Cu(001) on corundum-type In2O3(01−12) by ML-r2SCAN+rVV10 with HSE06 band edges => Schottky barrier height for electrons -0.09 eV
Zr(0001) on ZnAl2O4(001) by ML-r2SCAN+rVV10 with HSE06 band edges => Schottky barrier height for electrons 1.58 eV
Os(0001) on YAlO3(100) by ML-r2SCAN+rVV10 with HSE06 band edges => Schottky barrier height for electrons 3.53 eV
Ta(110) on TiO2-terminated BaTiO3(001) by ML-r2SCAN+rVV10 with HSE06 band edges => Schottky barrier height for electrons -0.04 eV
Mo(110) on HfGeO4(001) by ML-r2SCAN+rVV10 with HSE06 band edges => Schottky barrier height for electrons 1.95 eV
Co(0001) on BeAl2O4(100) (olivine structure) by ML-r2SCAN+rVV10 with HSE06 band edges => Schottky barrier height for electrons 5.12 eV
Au(001) on MgF2(101) by ML-r2SCAN+rVV10 with HSE06 band edges => Schottky barrier height for electrons 3.82 eV
Ca(111) on NaTaO3(120) by ML-r2SCAN+rVV10 with HSE06 band edges => Schottky barrier height for electrons -0.24 eV
In(101) on rutile-type GeO2(110) by ML-r2SCAN+rVV10 with HSE06 band edges => Schottky barrier height for electrons 0.42 eV
CuPd(110) on diamond-type C(110) by ML-r2SCAN+rVV10 with HSE06 band edges => Schottky barrier height for electrons 4.09 eV
Ru(0001) on Sr2TiO4(001) (K2NiF4 structure) by ML-r2SCAN+rVV10 with HSE06 band edges => Schottky barrier height for electrons 0.83 eV
La(111) on LiAlO2(100) by ML-r2SCAN+rVV10 with HSE06 band edges => Schottky barrier height for electrons 1.31 eV
Ir(001) on Al2SiO5(101) by ML-r2SCAN+rVV10 with HSE06 band edges => Schottky barrier height for electrons 3.41 eV
Pb(111) on BeO(11−20) by ML-r2SCAN+rVV10 with HSE06 band edges => Schottky barrier height for electrons 4.61 eV
Na(110) on Hf-terminated SrHfO3(101) by ML-r2SCAN+rVV10 with HSE06 band edges => Schottky barrier height for electrons 1.03 eV
Cu(111) on Zr-ended CaZrO3(010) (orthorhombic perovskite structure) by ML-r2SCAN+rVV10 with HSE06 band edges => Schottky barrier height for electrons 2.31 eV
Ti(0001) on Hf-terminated SrHfO3(010) by ML-r2SCAN+rVV10 with HSE06 band edges => Schottky barrier height for electrons 1.45 eV
NiAl(110) on WO3(001) by ML-r2SCAN+rVV10 with HSE06 band edges => Schottky barrier height for electrons 0.07 eV
Ru(0001) on NaTaO3(010) by ML-r2SCAN+rVV10 with HSE06 band edges => Schottky barrier height for electrons 0.47 eV
Cu(111) on Sn-ended CaSnO3(010) (orthorhombic perovskite structure) by ML-r2SCAN+rVV10 with HSE06 band edges => Schottky barrier height for electrons 1.44 eV
Pd(111) on Sr-ended SrSnO3(010) (orthorhombic perovskite structure) by ML-r2SCAN+rVV10 with HSE06 band edges => Schottky barrier height for electrons 1.10 eV
RuAl(110) on LaInO3(100) (orthorhombic perovskite structure) by ML-r2SCAN+rVV10 with HSE06 band edges => Schottky barrier height for electrons 1.30 eV
Ni(111) on LaOBr(001) by ML-r2SCAN+rVV10 with HSE06 band edges => Schottky barrier height for electrons 1.44 eV
Zn(0001) on bixbyite-type In2O3(110) by ML-r2SCAN+rVV10 with HSE06 band edges => Schottky barrier height for electrons -0.18 eV